A fitted model's guesses for known or invented materials (not first-principles results).

We ran ML-r²SCAN with HSE06 band edges on ZrCr<sub>2</sub> on N-terminated diamond(100) (remark: this method failed a lab check) and found that its n-SBH is 3.36 eV.
When Ti2Ga on Si(001), with segregated Zn is calculated with ML-r²SCAN with HSE06 band edges (remark: this method failed a lab check), the n-SBH is 0.35 eV.
When Be<sub>5</sub>Au on gallium nitride (10-10) is calculated with ML-r²SCAN with HSE06 band edges (remark: this method failed a lab check), the n-SBH is 0.74 eV.
When ytterbium on gallium nitride (10-10) is calculated with ML-r²SCAN with HSE06 band edges (remark: this method failed a lab check), the n-SBH is 0.97 eV.
When TiPt<sub>3</sub> on O-terminated diamond(111) is calculated with ML-r²SCAN with HSE06 band edges (remark: this method failed a lab check), the n-SBH is 3.64 eV.
We ran ML-r²SCAN with HSE06 band edges on indium bismuthide on silicon(110) (remark: this method failed a lab check) and found that its n-SBH is 0.72 eV.
We ran ML-r²SCAN with HSE06 band edges on BaSi<sub>6</sub> on silicon(111), with As segregation (remark: this method failed a lab check) and found that its n-SBH is 0.52 eV.
When FeCo<sub>2</sub>Si on SiGe(110) is calculated with ML-r²SCAN with HSE06 band edges (remark: this method failed a lab check), the n-SBH is 0.65 eV.
When Hf5Si3 on ZnS(001) is calculated with ML-r²SCAN with HSE06 band edges (remark: this method failed a lab check), the n-SBH is 0.98 eV.
We ran ML-r²SCAN with HSE06 band edges on yttrium dodecaboride on 6H-SiC(000-1) (remark: this method failed a lab check) and found that its n-SBH is 1.77 eV.
When scandium antimonide on aluminum phosphide (001) is calculated with ML-r²SCAN with HSE06 band edges (remark: this method failed a lab check), the n-SBH is 0.49 eV.
When PtCoO2 on AlGaAs2(001) is calculated with ML-r²SCAN with HSE06 band edges (remark: this method failed a lab check), the n-SBH is 1.10 eV.
We ran ML-r²SCAN with HSE06 band edges on NbRh on cadmium sulfide (0001) (remark: this method failed a lab check) and found that its n-SBH is -0.10 eV.
We ran ML-r²SCAN with HSE06 band edges on Ni<sub>4</sub>B<sub>3</sub> on boron arsenide (110) (remark: this method failed a lab check) and found that its n-SBH is 1.37 eV.
When Sc<sub>3</sub>CoC<sub>4</sub> on cadmium selenide (0001) is calculated with ML-r²SCAN with HSE06 band edges (remark: this method failed a lab check), the n-SBH is -0.49 eV.
We ran ML-r²SCAN with HSE06 band edges on YPt<sub>2</sub> on aluminum nitride (000-1) (remark: this method failed a lab check) and found that its n-SBH is 1.87 eV.
When Au<sub>3</sub>Zn on InGaP<sub>2</sub>(110) is calculated with ML-r²SCAN with HSE06 band edges (remark: this method failed a lab check), the n-SBH is 1.06 eV.
We ran ML-r²SCAN with HSE06 band edges on Zr<sub>2</sub>Rh on α-Ga<sub>2</sub>O<sub>3</sub>(0001) (remark: this method failed a lab check) and found that its n-SBH is 0.02 eV.
We ran ML-r²SCAN with HSE06 band edges on ZrAs on AlSb(110) (remark: this method failed a lab check) and found that its n-SBH is 0.94 eV.
When CuS2 on GaP(110) is calculated with ML-r²SCAN with HSE06 band edges (remark: this method failed a lab check), the n-SBH is 1.17 eV.
We ran ML-r²SCAN with HSE06 band edges on RhSn on 3C-SiC(110) (remark: this method failed a lab check) and found that its n-SBH is 0.74 eV.
When scandium dodecaboride on zinc sulfide (001) is calculated with ML-r²SCAN with HSE06 band edges (remark: this method failed a lab check), the n-SBH is 0.87 eV.
We ran ML-r²SCAN with HSE06 band edges on Ti<sub>2</sub>Cu<sub>3</sub> on SiGe(100) (remark: this method failed a lab check) and found that its n-SBH is 0.53 eV.
We ran ML-r²SCAN with HSE06 band edges on Ti3Rh5 on GaAs(110) (remark: this method failed a lab check) and found that its n-SBH is 0.55 eV.
We ran ML-r²SCAN with HSE06 band edges on trimolybdenum phosphide on 6H-SiC(000-1) (remark: this method failed a lab check) and found that its n-SBH is 1.18 eV.
We ran ML-r²SCAN with HSE06 band edges on YRh2 on GaN(0001) (remark: this method failed a lab check) and found that its n-SBH is 1.25 eV.
We ran ML-r²SCAN with HSE06 band edges on Hf<sub>5</sub>Si<sub>3</sub> on 3C-SiC(100) (remark: this method failed a lab check) and found that its n-SBH is 0.42 eV.
We ran ML-r²SCAN with HSE06 band edges on Ti3SiC2 on H-terminated diamond(001) (remark: this method failed a lab check) and found that its n-SBH is 4.91 eV.
We ran ML-r²SCAN with HSE06 band edges on TiGa<sub>3</sub> on AlGaSb<sub>2</sub>(110) (remark: this method failed a lab check) and found that its n-SBH is 0.46 eV.
When platinum ditelluride on CdZnTe<sub>2</sub>(001) is calculated with ML-r²SCAN with HSE06 band edges (remark: this method failed a lab check), the n-SBH is 1.08 eV.
We ran ML-r²SCAN with HSE06 band edges on Ta<sub>5</sub>Sb<sub>4</sub> on SiGe(100) (remark: this method failed a lab check) and found that its n-SBH is 0.70 eV.
We ran ML-r²SCAN with HSE06 band edges on gold diantimonide on cadmium telluride (001) (remark: this method failed a lab check) and found that its n-SBH is 0.52 eV.